formula & symmetry & theory & minimum direct energy gap less the fundamental gap with the dielectric-dependent hybrid DD-r²SCANH [eV] \\
\hline
monoclinic CuLaBaTe$_{3}$ & P2$_{1}$/m & ML-DD-r²SCANH with spin-orbit coupling & 0.020 \\
tetragonal AlHg$_{2}$LiO$_{4}$ & I$\bar{4}$ & ML-DD-r²SCANH with spin-orbit coupling & 0.108 \\
orthorhombic CuYSnSe$_{3}$ & Cmcm & ML-DD-r²SCANH with spin-orbit coupling & 0.351 \\
SrCaNbBiO6 & P42/nmc & ML-DD-r²SCANH with spin-orbit coupling & 0.013 \\
TlGaO2 & C2/c & ML-DD-r²SCANH with spin-orbit coupling & 0.229 \\
LiSr2US5 & Cmc21 & ML-DD-r²SCANH with spin-orbit coupling & 0.056 \\
orthorhombic WMgAlLiN$_{4}$ & Pna2$_{1}$ & ML-DD-r²SCANH with spin-orbit coupling & 0.222 \\
MgPbV2O7 & Cc & ML-DD-r²SCANH with spin-orbit coupling & 0.071 \\
ScBe2Cu4Ge2S10 & P-4 & ML-DD-r²SCANH with spin-orbit coupling & 0.037 \\
MgSe & P63/mmc & ML-DD-r²SCANH with spin-orbit coupling & 0.475 \\
monoclinic InMgLiSe$_{3}$ & P2$_{1}$/c & ML-DD-r²SCANH with spin-orbit coupling & 0.001 \\
tetragonal InGe$_{2}$Br$_{5}$ & I4/mcm & ML-DD-r²SCANH with spin-orbit coupling & 0.075 \\
monoclinic WZnYLiN$_{4}$ & P2$_{1}$/c & ML-DD-r²SCANH with spin-orbit coupling & 0.185 \\
orthorhombic Al$_{3}$AgSb$_{2}$Te$_{2}$ & Fmm2 & ML-DD-r²SCANH with spin-orbit coupling & 0.008 \\
tetragonal Pb$_{2}$Bi$_{2}$HfI$_{2}$O$_{7}$ & I4/mmm & ML-DD-r²SCANH with spin-orbit coupling & 0.227 \\
monoclinic Ti$_{5}$Sc$_{3}$InO$_{16}$ & C2/m & ML-DD-r²SCANH with spin-orbit coupling & 0.066 \\